According to ML-DFT-r2SCAN, Fr4Ag3Cs2Ga3F18(10-11) surface (R-3m, rhombohedral) has a surface energy of 0.30 J/m².
According to ML-r²SCAN+rVV10, the (101) surface of DyMn2O5 (Pbam) has a surface energy of 1.70 J/m².
According to ML-r²SCAN+rVV10, the (211) surface of BeSnAs2 (I-42d) has a surface energy of 1.05 J/m².
At the ML-DFT-PBEsol level, the (10-14) surface of LiTiC2 (R-3m) shows a surface energy of 1.02 J/m².